# Estimates from a network trained on simulations for real and hypothetical materials

When amorphous Bi62Fe32B6 oxide is calculated with ML-DFT (r2SCAN) (remark: a learned potential made the glass), the ε_s is 22.8.

When amorphous Ta63Nb16Si12Zr9 oxide is calculated with ML-DFT (r2SCAN) (remark: a learned potential made the glass), the ε_s is 16.9.

We ran ML-DFT (r2SCAN) on amorphous Y-Si-Ta-O (cation ratio Y:Si:Ta = 57:28:15) (remark: a learned potential made the glass) and found that its ε_s is 14.4.

When amorphous La-Si-Zr-Hf-O (cation ratio La:Si:Zr:Hf = 36:30:22:12) is calculated with ML-DFT (r2SCAN) (remark: a learned potential made the glass), the ε_s is 16.9.

When amorphous Ti56Al23Y21 oxide is calculated with ML-DFT (r2SCAN) (remark: a learned potential made the glass), the ε_s is 21.5.

When amorphous niobium-hydrogen (46 at.% Nb and 54 at.% H, mass density 2.072 g cm⁻³) is calculated with ML-DFT (r2SCAN) (remark: a learned potential made the glass), the ε_s is 15.4.

We ran ML-DFT (r2SCAN) on amorphous Ta30.8O53.3N15.9 (remark: a learned potential made the glass) and found that its ε_s is 22.8.

When amorphous Si23.3Nb10O57.4N9.3 is calculated with ML-DFT (r2SCAN) (remark: a learned potential made the glass), the ε_s is 7.44.

When amorphous Y48B29Hf23 oxide is calculated with ML-DFT (r2SCAN) (remark: a learned potential made the glass), the ε_s is 15.0.

We ran ML-DFT (r2SCAN) on amorphous In71Sn23Zn6 oxide (remark: a learned potential made the glass) and found that its ε_s is 15.8.

When amorphous aluminum-silicon-tellurium (20 at.% Al, 23 at.% Si and 57 at.% Te) is calculated with ML-DFT (r2SCAN) (remark: a learned potential made the glass), the ε_s is 11.3.

When amorphous Hf92Cu8 oxide is calculated with ML-DFT (r2SCAN) (remark: a learned potential made the glass), the ε_s is 19.3.

We ran ML-DFT (r2SCAN) on amorphous B92Sr8 oxide (remark: a learned potential made the glass) and found that its ε_s is 4.62.

When amorphous arsenic-tellurium-sulfur (50 at.% As, 37 at.% Te and 13 at.% S) is calculated with ML-DFT (r2SCAN) (remark: a learned potential made the glass), the ε_s is 20.2.

When amorphous Si19.9Hf16.3O46.6N17.2 is calculated with ML-DFT (r2SCAN) (remark: a learned potential made the glass), the ε_s is 11.1.

We ran ML-DFT (r2SCAN) on amorphous scandium-copper-hydrogen (44 at.% Sc, 39 at.% Cu and 17 at.% H, mass density 2.366 g cm⁻³) (remark: a learned potential made the glass) and found that its ε_s is 16.0.